Machine-learning estimates, not calculations

monoclinic HfO2 (P21/c), Sc on Hf's site next to interstitial N by estimated HSE06 hybrid DFT -> binding energy (positive if they attract) (Sc_Hf(-1) + N_i(+3) → Sc_Hf–N_i(+2)) 1.4 eV
monoclinic ZrO2, C at the Zr position adjacent to Cl at the O position by ML-predicted HSE06 hybrid DFT -> binding energy (positive if they attract) (between neutral defects) 2.59 eV
4H-SiC (#186), Cr–vacancy pair moving on the C sublattice, +3 charge state by estimated r2SCAN meta-GGA -> migration barrier 5.38 eV